{"compound": "Rb₁₀Ge₆Pd₅Rh₄S₂₆", "space_group": "Immm", "system": "temperature: 300", "method": "ML-r²SCAN+rVV10", "mean lattice thermal conductivity with one isotope of each element at 300 K by the Boltzmann equation in r2SCAN [W/(m K)]": 0.7}
{"compound": "FeCoRh₄", "space_group": "P4/mmm", "method": "ML-r²SCAN, quasi-harmonic to first order", "mean linear thermal expansion at 300 K by r2SCAN [10⁻⁶/K]": 10}
{"compound": "a-Sn₀.₆₁In₀.₂₁Si₀.₁₈O₁.₉", "method": "ML-r²SCAN with HSE06's shift", "remark": "a learned potential made the glass; this method failed a lab check", "estimated Tauc gap [eV]": 2.6}
{"compound": "Li₂CoF₆", "space_group": "P2₁/c", "method": "ML-r²SCAN+U", "hole mass [m_e]": 12}